SrYO₂I (space group Cmcm, orthorhombic) | ML-r2SCAN | binding energy of the hole polaron: 168 meV
LaAl₂PBr₆ (space group Ccce, orthorhombic) | ML-r2SCAN+rVV10 shifted to the HSE06 gap | 589 nm refractive index: 1.99
columbite MgNb₂O₆ (100)/rhombohedral RbIO₃ (11-20) interface | ML-r2SCAN+rVV10 with HSE06 band edges | conduction-band offset (film minus the substrate): 1.40 eV
Ca₂TiCrC₂N₂ (space group P6₃/mmc, hexagonal) | ML-r2SCAN | mass density: 4.07 g cm⁻³
Sn₂H₃CPO₃S₂ (space group P-1, triclinic) | ML-r2SCAN+rVV10 | elastic stiffness constant C33: 27 GPa
MgCl₂ (space group P-3m1, trigonal), at T = 300 K | ML-r2SCAN+rVV10 | four-phonon percentage of the total scattering rate of heat-carrying phonons: 9.4
LiMnBiF₆ (space group P4₂nm, tetragonal) | ML-r2SCAN+U shifted to the HSE06 gap | static electronic birefringence: 0.034
LaPdZn₃ (space group P6₃/mmc, hexagonal) | ML-r2SCAN | longitudinal sound velocity: 3.99 km/s
Ga₀.₅In₀.₅P/Zn₀.₆₂₅Cd₀.₃₇₅S₀.₅Se₀.₅ heterojunction, strained to GaAs (110) | ML-HSE06+SOC | predicted E_g(first layer): 1.94 eV
Li₃TaSe₂S₂ (space group Cmm2, orthorhombic), at T = 300 K | ML-r2SCAN | four-phonon percentage of the total scattering rate of heat-carrying phonons: 23.5
zircon-type ZrSiO₄ (100) grown on trigonal HfS₂ (0001) | ML-r2SCAN+rVV10 | interface dipole: 0.25 eV
RbMn₂Tl₃P₄S₁₂ (space group P-1, triclinic) | ML-r2SCAN+SOC | valence-band spin splitting: 0.00 meV
Tl₃CrS₃ (space group P2₁/m, monoclinic) | ML-r2SCAN+rVV10 | largest atom-resolved magnetic moment: 2.73 μ_B
Lu₄CON₂ (space group I4/mmm, tetragonal) | ML-r2SCAN | absorptive part of the interband relative permittivity at 1.25 eV: 7.7
Sr₅Zn₃Ag₆Sn₄ (20-1) surface (space group P-1, triclinic) | ML-r2SCAN | isotropic surface stress f (tensile positive): 0.41 N/m
Ra3Ga2F12 (space group Pnnm), interstitial Ga | ML-r2SCAN with HSE06 band edges (remark: further charges may be stable) | (0/-1) acceptor level below the conduction band: 1.69 eV